* Ca2CuF8Sr (space group No. 10): ML-r2SCAN+U and HSE06 integrated IR intensity (strongest peak) 564 km/mol
* Ca2InN4YZn (space group No. 2): ML-r2SCAN and HSE06 integrated IR intensity (strongest peak) 1743 km/mol
* C6H12GeO14P2 (space group No. 2): ML-r2SCAN+U+rVV10 and HSE06 integrated IR intensity (strongest peak) 6608 km/mol
* BeCdS2 (space group No. 33): ML-r²SCAN integrated IR intensity (strongest peak) 404 km/mol
* F2Fe2O4Sr3 (space group No. 139): ML-r2SCAN+U and HSE06 integrated IR intensity (strongest peak) 2548 km/mol
* Y2MnO5 (space group C2/m): ML-r²SCAN integrated IR intensity (strongest peak) 1377 km/mol
* CaF6InV (space group No. 5): ML-r2SCAN+U and HSE06 integrated IR intensity (strongest peak) 613 km/mol
* CdHg2O6Te (space group No. 2): ML-r²SCAN integrated IR intensity (strongest peak) 914 km/mol
* NH4Ni(HCO2)S2 (space group No. 15): ML-r2SCAN+U+rVV10 and HSE06 integrated IR intensity (strongest peak) 1908 km/mol
* Se3Sr2Zn (space group No. 15): ML-r²SCAN integrated IR intensity (strongest peak) 199 km/mol
* Pb5Se6 (space group P21/c): ML-r2SCAN+rVV10 and r2SCAN integrated IR intensity (strongest peak) 991 km/mol
* Mn2O8Pt3 (space group No. 12): ML-r2SCAN+U and HSE06 integrated IR intensity (strongest peak) 1362 km/mol